Hf/ZnSe(001) Schottky junction | ML-r2SCAN | interface energy E$_{int}$: -0.34 J/m²
Zr$_{5}$Pb$_{3}$/diamond(111) Schottky junction | ML-r2SCAN | interface energy E$_{int}$: 2.74 J/m²
HfSi$_{2}$/CdSe(0001) Schottky junction | ML-r2SCAN | interface energy E$_{int}$: -0.47 J/m²
Lu/H-terminated diamond(001) Schottky junction | ML-r2SCAN | interface energy E$_{int}$: 1.27 J/m²